Surrogate-model predictions (not first-principles results)

When sodium cyanamide (space group C2/m, No. 12) is calculated with ML-r2SCAN meta-GGA, the electron effective mass is 0.60 m_e.
We ran ML-r2SCAN+rVV10 on (H3O)S·5H2O (space group Pbcm, No. 57) and found that its electron effective mass is 0.60 m_e.
We ran ML-r2SCAN, without spin-orbit coupling on Ba6Li6Ta2Sn4S12O9 (space group I-42m) and found that its electron effective mass is 1.17 m_e.
We ran ML-r2SCAN meta-GGA on SrNiF5 (space group P21/c) and found that its electron effective mass is 9.2 m_e.
We ran ML-r2SCAN+U on K2NiInF7 (space group Pnma, No. 62) and found that its electron effective mass is 0.65 m_e.
We ran ML-r2SCAN+U on Mn2O(LaO3) (space group P21/c, No. 14) and found that its electron effective mass is 3.5 m_e.
When Si9H9NO2Te (space group P-1) is calculated with ML-r2SCAN+rVV10, the electron effective mass is 1.63 m_e.
When KRb2AgAt2O (space group I4/mmm, No. 139) is calculated with ML-r2SCAN meta-GGA, the electron effective mass is 0.37 m_e.
We ran ML-r2SCAN+U+rVV10 on Na3Cr3Br4Cl8 (space group I-4m2) and found that its electron effective mass is 3.0 m_e.
We ran ML-r2SCAN meta-GGA on SrZrWO6 (space group C2) and found that its electron effective mass is 5.2 m_e.
When ZnGa2MoO6 (space group R-3m, No. 166) is calculated with ML-r2SCAN+U, the electron effective mass is 4.4 m_e.
When BaAg2SiSeS3 (space group I-42d, No. 122) is calculated with ML-r2SCAN meta-GGA, the electron effective mass is 0.262 m_e.
We ran ML-r2SCAN+rVV10 on KIn6Sb3Se14 (space group C2, No. 5) and found that its electron effective mass is 0.59 m_e.
We ran ML-r2SCAN meta-GGA on CaSiP2 (space group I-42d) and found that its electron effective mass is 0.59 m_e.
When Ba16Ta6Tl3In3P2O37 (space group P1, No. 1) is calculated with ML-r2SCAN meta-GGA, the electron effective mass is 0.92 m_e.
We ran ML-r2SCAN+rVV10 on BaCaZnP2 (space group Cmc21, No. 36) and found that its electron effective mass is 0.36 m_e.
When BeCdS2 (space group R3m, No. 160) is calculated with ML-r2SCAN+rVV10, the electron effective mass is 0.267 m_e.
We ran ML-r2SCAN+U on BiNiF5 (space group C2/c, No. 15) and found that its electron effective mass is 2.9 m_e.
When Mg2CdP2 (space group P3m1) is calculated with ML-r2SCAN meta-GGA, the electron effective mass is 0.28 m_e.
When RbSnSb (space group P63mc) is calculated with ML-r2SCAN+rVV10, the electron effective mass is 0.204 m_e.
We ran ML-r2SCAN+rVV10 on Fr2GeCl4 (space group I4/mmm, No. 139) and found that its electron effective mass is 0.31 m_e.
We ran ML-r2SCAN+rVV10 on LiGaB2O5 (space group Ima2, No. 46) and found that its electron effective mass is 0.58 m_e.
We ran ML-r2SCAN+rVV10 on Bi2HfO4S (space group P4/mmm) and found that its electron effective mass is 0.231 m_e.
When HfTaONSe2 (space group P21, No. 4) is calculated with ML-r2SCAN+rVV10, the electron effective mass is 1.16 m_e.
When C8H22Al2F2N2O8P2 (space group P-1, No. 2) is calculated with ML-r2SCAN+rVV10, the electron effective mass is 1.07 m_e.
We ran ML-r2SCAN meta-GGA on low-temperature Ru2Ge3 and found that its electron effective mass is 1.47 m_e.
We ran ML-r2SCAN+rVV10 on Si16H16MgN2O8S2 (space group P-1, No. 2) and found that its electron effective mass is 3.1 m_e.
When Sn(PO4)F (space group C2/c, No. 15) is calculated with ML-r2SCAN meta-GGA, the electron effective mass is 0.54 m_e.
When Ba2BiScTi2O9 (space group Cmmm, No. 65) is calculated with ML-r2SCAN meta-GGA, the electron effective mass is 0.91 m_e.
We ran ML-r2SCAN+rVV10 on (NO)(BF4) (space group Pnma) and found that its electron effective mass is 16.2 m_e.
When CsRb3Au6S5 (space group P31m) is calculated with ML-r2SCAN+rVV10, the electron effective mass is 0.64 m_e.
When Cs4AuIBr2 (space group P2/m, No. 10) is calculated with ML-r2SCAN+rVV10, the electron effective mass is 0.70 m_e.